Estimated by a model fitted to DFT

Formula  Method  Remark  Work of separation [J m⁻²]
Pd(001) on LaB6(111) (calcium hexaboride structure)  estimated r2SCAN+rVV10  this method has passed no lab check, and failed one on pairs that react  2.87